Neural-network predictions for real and hypothetical materials (not first-principles results)

ML-r²SCAN+rVV10 run on film of cubic SrF2(111) on cubic ZnS(100) (remark: this method failed a lab check) finished: work of separation = 0.57 J m⁻²